Machine-learning estimates, not calculations

Calculations on Fd-3m HfMo2(100) on P21/m HfSe3(10-1) with ML-estimated r2SCAN+rVV10 (remark: this method failed a lab check: work of separation) yield a work of separation of 3.4 J/m². With ML-estimated r2SCAN+rVV10, we obtain for the Cu(100) [Fm-3m]/CaSnO3(10-14) [R-3] interface (remark: this method failed a lab check: work of separation) a work of separation of 1.2 J/m². With ML-estimated r2SCAN+rVV10, we obtain for TiAl(101)/Nb-terminated Nb2AlC(0001) (remark: this method has passed no lab check, and failed one on pairs that react) a work of separation of 4.4 J/m². With ML-estimated r2SCAN+rVV10, we obtain for the NiSb2(010) [Pnnm]/Nb2GaC(0001) [P6_3/mmc] interface a work of separation of 2.8 J/m². With ML-estimated r2SCAN+rVV10, we obtain for P6/mmm LaZn5(10-10) on P63/mmc Lu(10-11) a work of separation of 2.8 J/m². With ML-estimated r2SCAN+rVV10, we obtain for P63/mmc Tl(10-10) on Im-3m Mo(111) a work of separation of 2.2 J/m². With ML-estimated r2SCAN+rVV10, we obtain for Ta(110)/BeAl2O4(101) (remark: this method failed a lab check: a work of adhesion's change between two substrates) a work of separation of 2.2 J/m². Calculations on the NbIr3(110) [Pm-3m]/NbGa3(001) [I4/mmm] interface with ML-estimated r2SCAN+rVV10 yield a work of separation of 4.7 J/m². Calculations on the Ni3S2(10-11) [R32]/TiIr3(110) [Pm-3m] interface with ML-estimated r2SCAN+rVV10 yield a work of separation of 2.9 J/m². With ML-estimated r2SCAN+rVV10, we obtain for the HfC(100) [Fm-3m]/SrCaSn(100) [Pnma] interface (remark: this method failed a lab check: work of separation) a work of separation of 0.9 J/m². Calculations on Cmcm YGe3(001) on P63/mmc Re(10-10) with ML-estimated r2SCAN+rVV10 yield a work of separation of 3.3 J/m². Calculations on the ScSi(001) [Cmcm]/Na2PtO2(011) [Immm] interface with ML-estimated r2SCAN+rVV10 (remark: this method failed a lab check: work of separation) yield a work of separation of 0.8 J/m². Calculations on Pbam Ru5Si3(010) on Cmcm Nb2B3(010) with ML-estimated r2SCAN+rVV10 yield a work of separation of 4.8 J/m². Calculations on the Cu3Ge(100) [Pmmn]/NiGe(001) [Pnma] interface with ML-estimated r2SCAN+rVV10 yield a work of separation of 2.3 J/m². With ML-estimated r2SCAN+rVV10, we obtain for Pm-3m TbHg(110) on F-43m CdSe(110) (remark: this method failed a lab check: work of separation) a work of separation of 1.5 J/m². Calculations on the HfW2(111) [Fd-3m]/NdHg(110) [Pm-3m] interface with ML-estimated r2SCAN+rVV10 yield a work of separation of 3.3 J/m². Calculations on the AlNbO4(20-1) [C2/m]/KPrO2(10-14) [R-3m] interface with ML-estimated r2SCAN+rVV10 yield a work of separation of 0.8 J/m². Calculations on the La2Zr2O7(110) [Fd-3m]/LaAlO3(11-20) [R-3c] interface with ML-estimated r2SCAN+rVV10 yield a work of separation of 1.1 J/m². With ML-estimated r2SCAN+rVV10, we obtain for the NiGe(101) [Pnma]/CuPN2(100) [I-42d] interface (remark: this method failed a lab check: work of separation) a work of separation of 2.5 J/m². With ML-estimated r2SCAN+rVV10, we obtain for the Ba5Ta4O15(0001) [P-3m1]/CdBr2(0001) [P6_3mc] interface a work of separation of 0.3 J/m². With ML-estimated r2SCAN+rVV10, we obtain for the TiIr3(100) [Pm-3m]/Li2S(110) [Fm-3m] interface (remark: this method failed a lab check: work of separation) a work of separation of 1.7 J/m². With ML-estimated r2SCAN+rVV10, we obtain for the Ti3AlC(100) [Pm-3m]/Ba3In2O6(001) [I4/mmm] interface (remark: this method failed a lab check: work of separation) a work of separation of 2.2 J/m². With ML-estimated r2SCAN+rVV10, we obtain for the FeGa3(111) [P4_2/mnm]/Sb2Te3(0001) [R-3m] interface a work of separation of 0.9 J/m². Calculations on the Nb5Te4(110) [I4/m]/ScS(100) [Fm-3m] interface with ML-estimated r2SCAN+rVV10 yield a work of separation of 0.7 J/m².